Hf5Tl2B8(01-11) surface (P-3m1)
functional: ML-r²SCAN
work function Φ: 3.99 eV

amorphous Hf59Sc41 oxynitride with 23% N
functional: ML-r²SCAN
remark: a learned potential made the glass
static relative permittivity: 22.4

LiGaTe2(100) surface (I4/mcm)
functional: ML-r²SCAN
surface energy σ: 0.19 J/m2

BeZn2Mo3(010) surface (Cm)
functional: ML-r²SCAN
surface energy σ: 2.32 J/m2

Be31CoO32(010) surface (Fmm2)
functional: an ML model of the study of adsorption in HSE06 (starting from r2SCAN's structures)
HSE06 adsorption energy of CO: -0.68 eV

MoIr in contact with InP(001)
functional: ML-r2SCAN with HSE06 band edges
remark: this method failed a lab check
φ_Bn: 0.39 eV

Ta5MnW4 (P4/mmm)
functional: ML-r²SCAN
intraband plasma frequency: 5.81 eV

WAs2O7 (Ibam)
functional: ML-HSE06
predicted energy gap: 3.64 eV

Ni(111) on Al-ended AlB2(10−14) (aluminium diboride structure)
functional: ML-r2SCAN+rVV10
remark: this method failed a lab check
separation work: 3.61 J/m2

Ca3HfSi3P3Ru6 (P4mm)
functional: ML-r²SCAN
intraband plasma frequency: 3.40 eV

Ba2ZnN2 (I4/mmm), Li substituting for Zn (Li_Zn), in the growth that favours it most
functional: ML-r2SCAN with HSE06 band edges
remark: further charges may be stable
energy of defect formation with the Fermi level at the gap centre: 1.24 eV

Y2AuPt3Ge4 (P-4m2)
functional: ML-r²SCAN
intraband plasma frequency: 4.99 eV

a-Si0.49P0.28Ti0.13La0.1O2.09
functional: ML-r2SCAN with HSE06's shift
remark: a learned potential made the glass; this method failed a lab check
predicted Tauc gap energy E_T: 4.58 eV

Zr3In in contact with diamond(110)
functional: ML-r2SCAN with HSE06 band edges
remark: this method failed a lab check
φ_Bn: 4.36 eV

Ba2Au2P (C2/m)
functional: ML-r2SCAN+rVV10
heat of formation: -0.89 eV/atom

Tl2BiInS4 (C2/m), Bi-on-S antisite (Bi_S), in the growth that favours it most
functional: ML-r2SCAN with HSE06 band edges
remark: further charges may be stable
energy of defect formation with the Fermi level at the gap centre: 1.29 eV

HfAl4Ni3Ag7Pd4 (Cmmm)
functional: ML-r²SCAN
predicted energy gap: 0.00 eV

Ba4BeS5 (I-4)
functional: ML-HSE06
predicted energy gap: 3.05 eV

KBi5Se8 (Cm)
functional: ML-r²SCAN
electronic part of the relative permittivity at the r²SCAN level: 12.7

SrMoTeO6 (P-42_1m)
functional: ML-r2SCAN+D4
static k value: 18.2

Al3Pb/a-HfO2
functional: ML-r²SCAN
remark: a learned potential made the glass; this method failed a lab check
Φ_m,eff: 3.50 eV

TbZn(111) [Pm-3m]/Sr3Ti2O7(001) [I4/mmm] stack
functional: ML-r2SCAN+rVV10 with HSE06 band edges
remark: this method failed a lab check; 4f levels left out
φ_Bn: 0.02 eV

Li4SnS4 (Pnma)
functional: ML-r²SCAN
electron band mass: 0.84 mₑ

NiRh2Sb3 (Cc)
functional: ML-r²SCAN
shear modulus μ: 53 GPa

K5Ag5Te3O2 (P2/m)
functional: ML-r2SCAN+rVV10
electron band mass: 0.31 mₑ

Er2O2(SO4) (C2/c)
functional: ML-r²SCAN
static k value: 13.0

In in contact with BP(110)
functional: ML-r²SCAN
energy per unit interface area: 1.34 J/m2

Y7B3 (P3)
functional: ML-r²SCAN
bulk resistivity at room temperature: 239 μΩ·cm

SrHo4Si5O17 (P2_1/m)
functional: ML-r²SCAN
remark: 4f levels left out
predicted energy gap: 5.51 eV

Hf3MoC4 (R-3m)
functional: ML-r²SCAN
predicted energy gap: 0.00 eV

a-Ge0.31Se0.41S0.28
functional: ML-r²SCAN
remark: a learned potential made the glass
static relative permittivity: 6.92

Li9H7NO4 (P21)
functional: ML-HSE06
predicted energy gap: 5.16 eV